Al2TcOs in P-3m1 by ML-r²SCAN => E_coh 5.80 eV atom⁻¹
MnCr3Co2Sn3O18 in P42nm, at 300 K by ML-r²SCAN => percentage of κ_lat carried by phonon coherences 4.6
GaSnHg₂AuSe₇ in #160 by ML-r2SCANh => estimated smallest direct gap 0.60 eV
CsTlIrF₆ in #149 by ML-r²SCAN => estimated smallest direct gap 0.46 eV
CaSc2O4 in Pnma by ML-r²SCAN => bulk modulus B 154 GPa
Ge3P4 in P-43m, at 300 K by ML-r²SCAN => median speed of heat-carrying phonons 2.83 km s⁻¹
Sn₂Be₁₇ in #166 by ML-r²SCAN => elastic constant C11 245 GPa
MgPtSi in #216 by ML-r²SCAN => Debye temp. 282 K
In₂Ni₄CuGa₃ in #115 by ML-r²SCAN => ε2^inter(3 eV) 10.6
hexagonal MoS₂(0001) on top of tetragonal Ga₂AsP(100) [zincblende (110)], coincidence cell 2 by ML-r2SCAN+rVV10 => smallest cross-interface atomic separation 3.29 Å
BaTiSi₃Te₉ in #111, at a temperature of 300 K by ML-r²SCAN => median heat-carrier lifetime 8.2 ps
PtAgZn in #129 by ML-r²SCAN => ε2^inter(1.5 eV) 17.0
Sr₆SiAg₅ in #65 by ML-r²SCAN => mean ε2 over 800–2500 nm (interband only, no Drude term) 25.7
Gd3O4F in Cmcm by ML-r²SCAN => longitudinal elastic wave velocity (vl) 4.88 km s⁻¹
PdSnGa₃ in #11 by ML-r²SCAN => Fermi velocity vF (rms) 8.9 ×10⁵ m/s
RuIrF₆ in #148 by ML-r²SCAN => high-frequency edge of the phonon DOS 618 cm^-1